Predictions of a model fitted to DFT for possibly hypothetical materials.

monoclinic La8RuCu2 in C2/m, no. 12
functional: ML-DFT-r2SCAN
hyperbolic spectral bandwidth Δ(ħω): 0.000 eV